These calculated values have been blurred a little, so none is exact

- ZnTe (F-43m), extra, interstitial hydrogen atom paired with a hydrogen atom at an interstitial site: approximate HSE06 charge-neutral pair binding energy 3.2 eV
- alpha-quartz GeO2 (P3121), Si on the Ge sublattice directly beside Hf substituting for Ge: approximate HSE06 transition level above valence band (+1/0) 1.07 eV
- m-HfO2, Sc on Hf's site next to Ti on Hf's site: approximate HSE06 binding energy (positive if they attract) (Sc_Hf(-1) + Ti_Hf(0) → Sc_Hf–Ti_Hf(-1)) 0.26 eV
- wurtzite ZnO, La atom at an interstitial site carrying total charge +3: approximate r2SCAN (remark: In r2SCAN a form with the displaced host atom further from the guest, or the host further rearranged, lies up to 0.5 eV below the lowest compact form) migration barrier (in all three dimensions) 1.08 eV
- 4H-SiC, Mg on Si's site next to Ti on Si's site: approximate HSE06 binding energy for Mg_Si(+1) + Ti_Si(0) → Mg_Si–Ti_Si(+1) 0.21 eV
- zinc-blende GaAs (F-43m), Cu_Ga-H_i complex: approximate HSE06 transition level below conduction band (0/-1) 1.14 eV
- wurtzite GaN (P63mc), complex of manganese substituting for gallium and phosphorus at a nitrogen site: approximate HSE06 binding energy at E_F = mid-gap 0.94 eV
- rock-salt MgO, interstitial Ga atom in charge state +1: approximate r2SCAN kinetic barrier to long-range diffusion (in all three dimensions) 1.16 eV
- monoclinic ZrO2, vacancy left by a missing O atom and Y on the Zr sublattice side by side: approximate HSE06 stabilization energy of the pair in Y_Zr(-1) + v_O(+2) → Y_Zr–v_O(+1) 0.89 eV
- β-Ga2O3 (C2/m), fluorine substituting for oxygen paired with tin replacing a gallium atom: approximate HSE06 complex binding energy with E_F at the conduction band's bottom 0.09 eV
- BN (F-43m), vacancy on the B sublattice and a single Be atom replacing B on neighbouring sites: approximate HSE06 (remark: Be_B–v_B can rearrange into a lower defect) complex binding energy, Be_B(-1) + v_B(+1) → Be_B–v_B(0) 0.24 eV
- zinc-blende GaP (F-43m), Te_P-Te_P pair: approximate HSE06 pair binding energy (Te_P(+1) + Te_P(+1) → Te_P–Te_P(+2)) -0.22 eV
- HfSiO4 (I41/amd), N migration by the vacancy mechanism, zircon-type, on O's site, paired with a vacancy of O, charge -1: approximate HSE06 (remark: At the highest saddle the closed shell isn't the lowest electronic state) hopping barrier for long-range diffusion (along [0 1 0]) 4.5 eV
- cubic Y2O3 (Ia-3), Si substituting for Y paired with a V_Y vacancy: approximate HSE06 equilibrium binding energy at mid-gap 1.37 eV
- α-Al2O3, Si on Al's site next to interstitial H: approximate HSE06 binding energy (positive if they attract) (Si_Al(+1) + H_i(+1) → Si_Al–H_i(+2)) -0.14 eV
- zinc-blende InP (F-43m), Be_In substitutional defect next to P at a site normally held by In: approximate HSE06 binding energy of the pair in charge state 0 0.64 eV